Surrogate-model predictions

{"compound": "ZrC(100) on top of MgWO4(010)", "method": "ML-predicted r2SCAN+rVV10", "remark": "this method failed a lab check: work of separation", "work of separation [J/m²]": 1.36}
{"compound": "Bi2GeO5(100) on top of BaWO4(112)", "method": "ML-predicted r2SCAN+rVV10", "work of separation [J/m²]": 1.19}
{"compound": "BaMoO3(111) on top of InGaN2(010) [wurtzite (10-10)]", "method": "ML-predicted r2SCAN+rVV10", "remark": "this method failed a lab check: work of separation", "work of separation [J/m²]": 2.71}
{"compound": "V3Sb(110) on top of ZnTe(110)", "method": "ML-predicted r2SCAN+rVV10", "remark": "this method failed a lab check: work of separation", "work of separation [J/m²]": 2.75}